Machine-learning estimates, not calculations

cubic diamond (C), F replacing a C atom paired with substitutional Sn on the C sublattice; ML-predicted HSE06; binding energy of the -2 complex 5.1 eV
monoclinic HfO2, first-neighbour pair formed by the Se-on-O substitution and Sr on the Hf sublattice; surrogate HSE06; binding energy for E_F pinned at the conduction band's bottom 0.43 eV
3C-SiC, single S atom replacing Si immediately neighbouring O on the C sublattice; surrogate HSE06; binding energy (positive if they attract) (between neutral defects) 2.5 eV
wurtzite GaN, nearest-neighbor pair of Te at a N site and B in place of one Ga atom; ML-estimated HSE06; binding energy (positive if they attract) (between neutral defects) 1.21 eV